Estimated by a model fitted to DFT

ML-predicted HSE06 run on h-BN [P63/mmc], C on N's site next to interstitial Cu finished: pair binding energy (C_N(-1) + Cu_i(+1) → C_N–Cu_i(0)) = 2.06 eV